Estimated by a model fitted to DFT

crystal, method, remark, result
orthorhombic PtSi (011) on top of cubic V₃Si (111), ML-r2SCAN+rVV10, -, work of interfacial separation 4.37 J m⁻²
Fm-3m DyH2(110) on Imm2 Cu2GeTe3(010), ML-r2SCAN+rVV10, -, work of interfacial separation 1.29 J m⁻²
tetragonal Nb₄N₅ (100) on top of tetragonal AgYTe₂ (101), ML-r2SCAN+rVV10, this method failed a lab check: work of separation, work of interfacial separation 1.45 J m⁻²
hexagonal NdGa₂ (101̄1) on top of CuAu-type NbIr (110), ML-r2SCAN+rVV10, -, work of interfacial separation 3.67 J m⁻²
Pm-3m YZn(110) on P3121 GaPO4(10-10), ML-r2SCAN+rVV10, this method failed a lab check: work of separation, work of interfacial separation 1.99 J m⁻²
Fm-3m ScSe(100) on Fd-3m YPt2(111), ML-r2SCAN+rVV10, -, work of interfacial separation 2.14 J m⁻²
α-Al (110) on top of cubic ErSb (100), ML-r2SCAN+rVV10, -, work of interfacial separation 1.05 J m⁻²
Ibam SiS2(110) on Fddd RuAl2(111), ML-r2SCAN+rVV10, -, work of interfacial separation 0.34 J m⁻²
anti-ThCr2Si2-type Gd₂BiO₂ (001) on top of orthorhombic PtGeSe (100), ML-r2SCAN+rVV10, this method failed a lab check: work of separation, work of interfacial separation 2.6 J m⁻²
orthorhombic YCuS₂ (001) on top of cubic GaAs (111)B, ML-r2SCAN+rVV10, -, work of interfacial separation 0.71 J m⁻²
CrB-structured VB (101)/Ca (001) interface, ML-r2SCAN+rVV10, "this method has passed no lab check, and failed one on pairs that react", work of separation (WoS) 2.22 J m⁻²
hexagonal AlB₂ (101̄1) on top of orthorhombic GeS (100), ML-r2SCAN+rVV10, this method failed a lab check: work of separation, work of interfacial separation 0.64 J m⁻²
α-MoB-structured WB (110)/Pd (001) interface, ML-r2SCAN+rVV10, "this method has passed no lab check, and failed one on pairs that react", work of separation (WoS) 4.14 J m⁻²
cubic PtAl (111) on top of tetragonal Ti₄O₅ (100), ML-r2SCAN+rVV10, -, work of interfacial separation 3.22 J m⁻²
Pm-3m YMg(100) on P42/mnm MoO2(100), ML-r2SCAN+rVV10, -, work of interfacial separation 3.39 J m⁻²
tetragonal TaP (101) on top of α-Al (111), ML-r2SCAN+rVV10, -, work of interfacial separation 2.4 J m⁻²
hexagonal LaGa₂ (101̄2) on top of β-ThCl₄ (001), ML-r2SCAN+rVV10, this method failed a lab check: work of separation, work of interfacial separation 0.99 J m⁻²
face-centered cubic Ni (100) on top of rhombohedral Al₂O₃ (0001), ML-r2SCAN+rVV10, this method failed a lab check: work of separation, work of interfacial separation 1.52 J m⁻²
Cu3Au(111) on BN(110) (zinc blende structure), ML-r2SCAN+rVV10, this method failed its lab check, work of separation (WoS) 1.14 J m⁻²
orthorhombic Cu₂SnTe₃ (010) on top of NaCl-type NdTe (100), ML-r2SCAN+rVV10, -, work of interfacial separation 0.78 J m⁻²
P4/nmm ZrSiSe(001) on P-1 HfZrO4(001) [baddeleyite (001)], ML-r2SCAN+rVV10, this method failed a lab check: work of separation, work of interfacial separation 1.29 J m⁻²
P-6m2 MoP(10-10) on C2/m Ta2Te3(20-1), ML-r2SCAN+rVV10, -, work of interfacial separation 0.46 J m⁻²
rhombohedral NiTiO₃ (101̄1) on top of rhombohedral AlF₃ (011̄2), ML-r2SCAN+rVV10, -, work of interfacial separation 1.19 J m⁻²
P21/c As2Se3(010) on Fm-3m Xe(110), ML-r2SCAN+rVV10, -, work of interfacial separation 0.16 J m⁻²
FeB-structured ZrSi (210)/Y (0001) interface, ML-r2SCAN+rVV10, "this method has passed no lab check, and failed one on pairs that react", work of separation (WoS) 2.5 J m⁻²
hexagonal TaSi₂ (0001) on top of D03 Fe₃Si (100), ML-r2SCAN+rVV10, -, work of interfacial separation 4.74 J m⁻²
α-W (100) on top of hexagonal Tc (101̄0), ML-r2SCAN+rVV10, -, work of interfacial separation 5.59 J m⁻²
Ta-ended TaN (0001) (tungsten carbide type)/Ni (001) interface, ML-r2SCAN+rVV10, "this method has passed no lab check, and failed one on pairs that react", work of separation (WoS) 6.16 J m⁻²
tetragonal Pt₂Si (112) on top of hexagonal YSi₂ (101̄1), ML-r2SCAN+rVV10, -, work of interfacial separation 2.74 J m⁻²
tetragonal TaMoN (001) on top of hexagonal HfB₂ (101̄1), ML-r2SCAN+rVV10, -, work of interfacial separation 2.37 J m⁻²
face-centered cubic Ag (111) on top of rhombohedral Ni₃Se₂ (101̄1), ML-r2SCAN+rVV10, -, work of interfacial separation 1.25 J m⁻²
orthorhombic LaScO₃ (100) on top of cubic Co₃O₄ (110), ML-r2SCAN+rVV10, -, work of interfacial separation 2.63 J m⁻²